Approximate values from a learned model for materials that may not exist.

With ML-r2SCAN, we obtain for YLa8W4 in I4/mmm an ε2 at 0.5 eV excluding the intraband (Drude) term of 89.

Calculations on CaCu2N in Fm-3m with ML-r2SCAN yield an ε2 at 0.5 eV excluding the intraband (Drude) term of 5.1.

With ML-r2SCAN, we obtain for Mn3V5Zn3Mo5 in P6_3mc an ε2 at 0.5 eV excluding the intraband (Drude) term of 101.

Calculations on LiRhPt in I4mm with ML-r2SCAN yield an ε2 at 0.5 eV excluding the intraband (Drude) term of 75.

With ML-r2SCAN, we obtain for SrRh3Al2 in P6/mmm an ε2 at 0.5 eV excluding the intraband (Drude) term of 44.7.

Calculations on Zr7In in Immm with ML-r2SCAN yield an ε2 at 0.5 eV excluding the intraband (Drude) term of 97.

Calculations on Y3Ni2IrZn3 in P-62m with ML-r2SCAN yield an ε2 at 0.5 eV excluding the intraband (Drude) term of 90.

With ML-r2SCAN, we obtain for SmPdTl in P-62m an ε2 at 0.5 eV excluding the intraband (Drude) term of 44.9.

With ML-r2SCAN, we obtain for Y2TiIn7 in P4mm an ε2 at 0.5 eV excluding the intraband (Drude) term of 62.

With ML-r2SCAN, we obtain for Ce2U2N7 in Fd-3m an ε2 at 0.5 eV excluding the intraband (Drude) term of 18.4.

Calculations on YPtGe2 in R-3 with ML-r2SCAN yield an ε2 at 0.5 eV excluding the intraband (Drude) term of 39.2.

Calculations on Sr3ScMg4 in P4/mmm with ML-r2SCAN yield an ε2 at 0.5 eV excluding the intraband (Drude) term of 69.

Calculations on Ti3SnGa in Pm-3m with ML-r2SCAN yield an ε2 at 0.5 eV excluding the intraband (Drude) term of 48.

With ML-r2SCAN, we obtain for Pr4Zn10In21 in C2/m an ε2 at 0.5 eV excluding the intraband (Drude) term of 142.

With ML-r2SCAN, we obtain for Ba3Si9Al2 in Immm an ε2 at 0.5 eV excluding the intraband (Drude) term of 45.3.

Calculations on Nb4Co19Si8B6 in C2 with ML-r2SCAN yield an ε2 at 0.5 eV excluding the intraband (Drude) term of 56.

With ML-r2SCAN, we obtain for AgZrZn17 in R3m an ε2 at 0.5 eV excluding the intraband (Drude) term of 103.

Calculations on Sc3Pt4Ge4 in Immm with ML-r2SCAN yield an ε2 at 0.5 eV excluding the intraband (Drude) term of 21.2.

With ML-r2SCAN, we obtain for LaY3Al5Au17 in Pmn2_1 an ε2 at 0.5 eV excluding the intraband (Drude) term of 104.

With ML-r2SCAN, we obtain for TiRuPtZn in F-43m an ε2 at 0.5 eV excluding the intraband (Drude) term of 41.1.

With ML-r2SCAN, we obtain for LaZn2 in Fd-3m an ε2 at 0.5 eV excluding the intraband (Drude) term of 82.

With ML-r2SCAN, we obtain for copper(I) arsenide (Cu3As) in P-3m1 an ε2 at 0.5 eV excluding the intraband (Drude) term of 29.1.

With ML-r2SCAN, we obtain for SrPdGa2Sn in I4mm an ε2 at 0.5 eV excluding the intraband (Drude) term of 34.7.

Calculations on Hf2Pt3Be2 in C2/m with ML-r2SCAN yield an ε2 at 0.5 eV excluding the intraband (Drude) term of 43.5.

Calculations on Pb4O3F in Pm-3m with ML-r2SCAN yield an ε2 at 0.5 eV excluding the intraband (Drude) term of 3.10.

Calculations on NbPdWRu in F-43m with ML-r2SCAN yield an ε2 at 0.5 eV excluding the intraband (Drude) term of 85.

Calculations on Ba5Zn4 in C2/m with ML-r2SCAN yield an ε2 at 0.5 eV excluding the intraband (Drude) term of 68.

With ML-r2SCAN, we obtain for Tb6Ge9As3Pd4Rh8 in P-4m2 an ε2 at 0.5 eV excluding the intraband (Drude) term of 59.

With ML-r2SCAN, we obtain for Na6Be4AlGe3Pt6 in P-4m2 an ε2 at 0.5 eV excluding the intraband (Drude) term of 40.7.

Calculations on NbMnC2 in R-3m with ML-r2SCAN yield an ε2 at 0.5 eV excluding the intraband (Drude) term of 42.8.

Calculations on Y3Pd8Ni in R3m with ML-r2SCAN yield an ε2 at 0.5 eV excluding the intraband (Drude) term of 81.

With ML-r2SCAN, we obtain for Sr2Mg2Ta2Ni3Ir3 in Cmmm an ε2 at 0.5 eV excluding the intraband (Drude) term of 50.